1. F-43m InAs(110) on Pm-3m SrMnO3(110): ML-r2SCAN+rVV10 with HSE06 band edges Ev(InAs) - Ev(SrMnO3) 1.50 eV
2. Tb3MoB7 (Cmcm): ML-GGA-PBEsol B0 175 GPa
3. Gd3Bi5O12 (P1, #1): ML-r2SCAN and HSE06 high-frequency dielectric constant 4.61
4. Sr2PtMg3Al4 (P-4m2): ML-r²SCAN estimated VBM–CBM gap 0.00 eV
5. Ru12Hg12F41 (Imm2, #44), V_F⁰ center, fluorine-rich environment: ML-r²SCAN formation energy 3.66 eV
6. bcc tungsten, dilute-limit Cu incorporation: ML-r²SCAN solution energy relative to the elemental solute 1.63 eV
7. YGe4P3H4O15 (Pc, #7), (010) slab: ML-r²SCAN ionization potential 7.09 eV
8. H-terminated diamond(110) covered by Er5Si3: ML-r2SCAN with HSE06 band edges (remark: this method failed a lab check; 4f levels left out) electron injection barrier 4.35 eV
9. Ru2YGe2 (I4/mmm, #139), (001) slab: ML-RPBE Ead of H using RPBE 0.06 eV
10. Sr3In4Ge2P6 (Aea2): ML-HSE06 with spin-orbit coupling where it matters, averaged at 300 K, over all directions direction-averaged hole mass from HSE06 0.41 m_e
11. AgSc on top of amorphous ZrO2: ML-r²SCAN (remark: a learned potential made the glass) unrelaxed Wad 3.80 J/m^2
12. Sn2Ga3Lu3O13 (C2/c, #15): ML-r²SCAN electron band mass 0.35 m_e
13. amorphous Sr2La2O5/WSe2 monolayer interface: ML-r2SCAN with hybrid band edges (remark: a learned potential made the glass; this method failed a lab check) ΔEc (Sr2La2O5 minus WSe2) 2.82 eV
14. amorphous Si0.64Ca0.36O1.64: ML-r2SCAN+rVV10 (remark: a learned potential made the glass) Young's modulus of elasticity 68 GPa
15. ScRbSe2 (I4/mcm, #140): ML-HSE estimated VBM–CBM gap 2.94 eV
16. bilayer YCl3: ML-r2SCAN+rVV10 (remark: this method failed a lab check) work of adhesion (Wad) 0.149 J/m^2
17. amorphous Ta0.34Na0.26Ti0.2Si0.2O1.78: ML-r2SCAN+rVV10 (remark: a learned potential made the glass) Young's modulus of elasticity 72 GPa
18. Lu3Mn2Fe3O16 (R-3m): ML-r2SCAN+U+rVV10 electron band mass 2.39 m_e
19. hexagonal Ba4Ta2O9(0001)/trigonal HfS2(0001) interface: ML-r2SCAN+rVV10 (remark: this method failed a lab check) ideal work of separation (W_sep) 0.30 J/m^2
20. PbI2 monolayer in contact with AuAl2(111): ML-r2SCAN+rVV10 work per unit area to rigidly separate the interface 0.26 J/m^2
21. amorphous Se0.9In0.05Sn0.05: ML-r2SCAN+rVV10 (remark: a learned potential made the glass) density (d) 4.50 g/cm³
22. IrBa (Pm-3m, #221), (221) slab: ML-r2SCAN+rVV10 vacuum work function 2.26 eV
23. In2Nb4C3 (P-3m1, #164): ML-r2SCAN+rVV10 B0 171 GPa
24. Lu4Zr3O12 (P-1), Mg on Zr's site: ML-r2SCAN with HSE06 band edges (remark: further charges may be stable) ε(+1/0) − Ev 1.07 eV